Neither calculated nor measured, every value below is a machine-learned model's estimate of what the named method would find. Some random noise has been added.

What does surrogate HSE06 give for the neutral-pair binding energy of TiO2 (I41/amd) with the As_O substitutional defect sitting right next to Ti at an interstitial site? 2.4 eV.
Within surrogate HSE06, the defect binding energy (pair and separate parts all uncharged, positive means bound) for one Mo atom in an interstitial position and the Ru-on-La substitution side by side in LaAlO3 comes to 6.1 eV.
For an extra Sc atom between lattice sites next to the Au_Si substitutional defect in SiGe, the neutral-state binding energy expected from surrogate HSE06 is 2.1 eV.
For reference, the surrogate HSE06 pairwise binding energy for a single Cd atom replacing In and the Te-on-P substitution side by side in zinc-blende InP (remark: all defects neutral) is 1.8 eV.
Entry for the vacancy-centred Be2V cluster in Ge after capturing one Li atom in an interstitial position: surrogate HSE06 interstitial binding energy (relative to the existing neutral cluster and a distant neutral interstitial, positive if bound) = 1.6 eV.
Using surrogate r2SCAN+rVV10, we find that the relaxed work of separation (cost per unit area of detaching the film, with the impurity on the more favourable face) for RuAl(110) in contact with MoC(10-10) (tungsten carbide structure) across an interface containing 4.1e14 atoms/cm² of Mg (remark: this method has passed no lab check, and failed one on pairs that react) is 2.3 J/m2.
For Ag(001)/MoSi2(001) (molybdenum disilicide structure) with O at 0.82 monolayer coverage between film and substrate (remark: not checked against measurements), we find the surrogate r2SCAN interfacial work of separation to be 0.5 J/m2.
For one Zr atom in an interstitial position trapped by a cluster of one B substituted next to a vacancy in silicon, we find the surrogate HSE06 interstitial detachment energy (cost of moving the added interstitial far from the cluster, all species neutral) to be 4.1 eV.
For the binding energy (energy released when two neutral defects form a neutral pair) for the O_i defect and Zn at an interstitial site side by side in θ-Al2O3, the surrogate HSE06 value is 3.50 eV.
